Estimated by a model fitted to DFT

Crystal	Method	Remark	Ideal work of separation [J/m^2]
Pm-3m HoTl(110) on R-3m LaCuO2(01-12)	ML-predicted r2SCAN+rVV10	this method failed a lab check: work of separation	1.6
monoclinic BiO₂ (111) deposited on trigonal MgBr₂ (0001)	ML-predicted r2SCAN+rVV10	-	0.3
cubic LuPd (111) deposited on cubic AlAs (111)A	ML-predicted r2SCAN+rVV10	this method failed a lab check: work of separation	2.1
L21 Co₂MnSn (100) deposited on rhombohedral BaTiO₃ (112̄0)	ML-predicted r2SCAN+rVV10	this method failed a lab check: work of separation	1.7
P-62m TaN(11-20) on Fd-3m Ti2C(100)	ML-predicted r2SCAN+rVV10	-	3.2
orthorhombic V₃B₄ (001) deposited on 1:2 ordered perovskite Ba₃MgNb₂O₉ (101̄2)	ML-predicted r2SCAN+rVV10	this method failed a lab check: work of separation	1.7
rhombohedral HgIn (101̄4) deposited on B2 TiTc (111)	ML-predicted r2SCAN+rVV10	-	2.7
tetragonal VNi₃ (101) deposited on hexagonal C (0001)	ML-predicted r2SCAN+rVV10	-	1.5
tetragonal TiH₂ (101) deposited on 4H SiC (101̄0)	ML-predicted r2SCAN+rVV10	this method failed a lab check: work of separation	2.6
cubic PbTe (100) deposited on trigonal MgBr₂ (0001)	ML-predicted r2SCAN+rVV10	-	0.2
hexagonal Nb₄AlC₃ (0001) deposited on rhombohedral Th₃N₄ (0001)	ML-predicted r2SCAN+rVV10	this method failed a lab check: work of separation	2.6
RuAl (110)/Ta-ended Ta₂B (001) stack	ML-predicted r2SCAN+rVV10	this method has passed no lab check, and failed one on pairs that react	5
zircon-type CaCrO₄ (100) deposited on trigonal InSiTe₃ (0001)	ML-predicted r2SCAN+rVV10	-	0.3
L12 ThRh₃ (111) deposited on trigonal Ho₂O₂Se (0001)	ML-predicted r2SCAN+rVV10	this method failed a lab check: work of separation	1.6
Al₃Sc (111)/LiTaO₃ (101̄0) stack	ML-predicted r2SCAN+rVV10	this method failed a lab check: a work of adhesion's change between two substrates	1.3
tetragonal CdGeAs₂ (110) deposited on trigonal CaMg₂N₂ (101̄1)	ML-predicted r2SCAN+rVV10	-	0.6
tetragonal ZrSiSe (001) deposited on cubic NiMnSb (100)	ML-predicted r2SCAN+rVV10	-	1.3
orthorhombic Zr₂Se (100) deposited on CsCl-type TbZn (110)	ML-predicted r2SCAN+rVV10	-	2
Cr (110)/LaInO₃ (010) stack	ML-predicted r2SCAN+rVV10	this method failed a lab check: a work of adhesion's change between two substrates	3
La(001) on MgF2(101) (rutile structure)	ML-predicted r2SCAN+rVV10	this method failed a lab check: a work of adhesion's change between two substrates	0.7
RuAl (110)/rutile-structured TiO₂ (100) stack	ML-predicted r2SCAN+rVV10	this method failed a lab check: a work of adhesion's change between two substrates	1.3
rhombohedral Y₂C (0001) deposited on hcp Os (0001)	ML-predicted r2SCAN+rVV10	-	3.8
Fm-3m KBr(100) on I-43d Bi4Si3O12(100)	ML-predicted r2SCAN+rVV10	-	0.5
Pm-3m NiAl(111) on I4/mcm BaTe2(112)	ML-predicted r2SCAN+rVV10	this method failed a lab check: work of separation	1.4
Pm-3m SrTiO3(110) on C2/c ZrMo2O8(001)	ML-predicted r2SCAN+rVV10	-	1.3
rhombohedral KErS₂ (101̄4) deposited on tetragonal Ba₂SnO₄ (001)	ML-predicted r2SCAN+rVV10	-	1
TiN (001)/NbSi₂ (112̄1) stack	ML-predicted r2SCAN+rVV10	this method has passed no lab check, and failed one on pairs that react	2.3
tetragonal Sn (110) deposited on cubic Bi₂Sn₂O₇ (110)	ML-predicted r2SCAN+rVV10	this method failed a lab check: work of separation	0.7
anti-ThCr2Si2-type Gd₂BiO₂ (001) deposited on cubic Fe₄N (111)	ML-predicted r2SCAN+rVV10	-	3.1
layered LiNbO₂ (0001) deposited on columbite CaNb₂O₆ (100)	ML-predicted r2SCAN+rVV10	-	2.3
hexagonal WN (101̄2) deposited on hexagonal SrAgP (101̄2)	ML-predicted r2SCAN+rVV10	this method failed a lab check: work of separation	2.7
cubic TlBr (110) deposited on tetragonal HgCdTe₂ (112) [zincblende (110)]	ML-predicted r2SCAN+rVV10	-	0.3